# Estimates from a network trained on simulations (not first-principles results)

When Mg4RhAl3 (P4/mmm, No. 123) is calculated with ML-r2SCAN meta-GGA, the compression modulus is 70 GPa.

When a dilute solid solution of hafnium in fcc scandium is calculated with ML-r2SCAN meta-GGA, the E_sol relative to the pure solute element is 0.41 eV.

When MgTa2N4 (Fd-3m) is calculated with ML-HSE06 hybrid DFT, the electronic part of the relative permittivity (ε_el) is 8.02.

We ran ML-r2SCAN meta-GGA on LiZn2AlSe4 (Cccm, No. 66) and found that its compression modulus is 47.5 GPa.

When Hf3Y on amorphous HfSiO4 with 4.5 O/nm² between them is calculated with ML-r2SCAN meta-GGA (remark: a learned potential made the glass), the unrelaxed work of separation is 2.55 J/m^2.

When Pd3Te8 (R-3m, No. 166) is calculated with ML-r2SCAN meta-GGA, the plasma energy ħω_p is 4.76 eV.

When the Sb/AlP heterojunction, coherently strained to (001)-oriented Si is calculated with ML-HSE06 + SOC (remark: this method failed a lab check), the CBO (AlP − Sb) is -0.24 eV.

When Al vacancy (V(Al)) diffusion in Tc3Al2 (P4/nmm, No. 129) (path: the easiest) is calculated with ML-r²SCAN on a learned potential's paths, the activation energy for migration is 0.91 eV.

When the TiH2(112)/BaAgP(0001) contact is calculated with ML-r²SCAN+rVV10 with HSE06 band edges (remark: this method failed a lab check), the φ_Bn is 0.75 eV.

When Cd2Pb18Se15 (R3, No. 146) is calculated with ML-r²SCAN+rVV10, the rigidity modulus is 17.4 GPa.

When a (121)-oriented surface of CaAu4Mg4 (I4/m, No. 87) is calculated with ML-r2SCAN meta-GGA, the surface formation energy is 0.83 J/m^2.

When amorphous Zn57Ag29Co14 oxide is calculated with ML-r²SCAN with HSE06's shift (remark: a learned potential made the glass; this method failed a lab check), the estimated Tauc-plot optical bandgap is 2.13 eV.

When Cs2LiAu3F12 (R-3, No. 148) is calculated with ML-r²SCAN and HSE06, the static ε_r is 5.05.

We ran ML-r2SCAN meta-GGA on RuNi on amorphous ZrO2 (remark: a learned potential made the glass) and found that its unrelaxed work of separation is 2.01 J/m^2.

We ran ML-r²SCAN+rVV10 on Ba4SnAs4 (P-43n, No. 218) and found that its Tr(κ_L)/3 of the isotopically pure material at 300 K (BTE, r2SCAN functional) is 1.24 W m-1 K-1.

We ran ML-r²SCAN with HSE06 band edges on As on Ge's site in Ca3GeO (Pm-3m) (remark: further charges may be stable) and found that its (0/+) CTL above the VBM is 0.47 eV.

We ran ML-r2SCAN meta-GGA on a dilute solid solution of sulfur in A15 tungsten and found that its E_sol relative to the pure solute element is 2.31 eV.

When In4Bi3O9(AsO4) (R-3, No. 148) is calculated with ML-HSE06 hybrid DFT, the estimated band-gap energy is 3.48 eV.

We ran ML-HSE06 + SOC on the In0.1875Ga0.8125As0.5625P0.4375/Al0.1875Ga0.8125As heterojunction, coherently strained to (001)-oriented GaAs (remark: this method failed a lab check) and found that its CBO (Al0.1875Ga0.8125As − In0.1875Ga0.8125As0.5625P0.4375) is 0.07 eV.

When Nb3V(PO4)6 (P1, No. 1) is calculated with ML-r²SCAN+U, the electron band mass is 9.4 m_0.

We ran ML-r²SCAN+rVV10 with HSE06 band edges on a film of GeSb2Te4(0001) on InGaSb2(100) [zincblende (110)] and found that its VBO (GeSb2Te4 − InGaSb2) is -0.23 eV.

When Al0.58Hf0.29Te0.13O1.71 glass is calculated with ML-r²SCAN with HSE06's shift (remark: a learned potential made the glass; this method failed a lab check), the estimated Tauc-plot optical bandgap is 4.58 eV.

When Al3Sc(111) on top of SrMoO4(112) is calculated with ML-r²SCAN+rVV10 with HSE06 band edges, the φ_Bn is 0.67 eV.

We ran ML-r²SCAN+rVV10 on a (10-2)-oriented surface of P3AsS6 (P2_1/m, No. 11) and found that its surface formation energy is 0.18 J/m^2.

We ran ML-r2SCAN meta-GGA on LaTmO3 (Pnma) and found that its electronic dielectric permittivity ε_el (r2SCAN meta-GGA) is 4.29.

When an Y5Si3 contact to N-terminated diamond(100) is calculated with ML-r²SCAN with HSE06 band edges (remark: this method failed a lab check), the φ_Bn is 3.47 eV.

We ran ML-r²SCAN+rVV10 on Ga0.74Zr0.16Hf0.05Ti0.05O1.63 glass (remark: a learned potential made the glass) and found that its modulus of elasticity in tension is 120 GPa.

When a (11-1)-oriented surface of Zr2TiSnO8 (P2, No. 3) is calculated with ML-r2SCAN meta-GGA, the surface formation energy is 1.34 J/m^2.

We ran ML-HSE06 + SOC on the GaAs0.875Sb0.125/Al0.625Ga0.375As heterojunction, coherently strained to (001)-oriented InP (remark: this method failed a lab check) and found that its CBO (Al0.625Ga0.375As − GaAs0.875Sb0.125) is 0.53 eV.

We ran ML-r²SCAN+rVV10 on amorphous Si78B22 oxynitride with 30% N (remark: a learned potential made the glass) and found that its modulus of elasticity in tension is 97 GPa.

We ran ML-HSE06 hybrid DFT on In3CrO6 (Pnc2) and found that its estimated band-gap energy is 2.65 eV.

When Te0.42As0.37Si0.12Ge0.09 glass is calculated with ML-r²SCAN+D3 (remark: a learned potential made the glass), the ΔE_form is 0.08 eV/atom.